Surrogate-model predictions

Compound, Case, Theory, Binding energy (positive if they attract) (F_O(+1) + In_Hf(-1) → F_O–In_Hf(0)) [eV]
polar orthorhombic HfO2, F on O's site next to In on Hf's site, ML-HSE06, 0.48